# ML estimates for materials that may not exist (not simulated directly)

[ML-DFT (r2SCAN)] TiNi2Ga on GaAs(110): interface energy E_int = 0.84 J/m²
[ML-DFT (r2SCAN)] ScAl3 on InP(110): interface energy E_int = 0.41 J/m²